Properties predicted by machine learning for real and hypothetical materials

Cd2Sb2O7 (Fd-3m, No. 227) by ML-r²SCAN → modulus of rigidity 95 GPa
BiY5Mg4 (P4/mmm) by ML-r²SCAN → modulus of rigidity 27.1 GPa
Tm2Mn4AlPd6 (I4/mmm, No. 139) by ML-r²SCAN → modulus of rigidity 46.5 GPa
Ti3AuIn2 (P4/mmm, No. 123) by ML-r²SCAN → modulus of rigidity 63 GPa
Zn2SiTe4 (I-42m, No. 121) by ML-r²SCAN → modulus of rigidity 19.7 GPa
Y6Se2O3N (Pm, No. 6) by ML-r²SCAN → modulus of rigidity 68 GPa
YZnSi (P-6m2) by ML-r²SCAN → modulus of rigidity 73 GPa
Ba2LaSn2 (C2/m, No. 12) by ML-r²SCAN → modulus of rigidity 16.9 GPa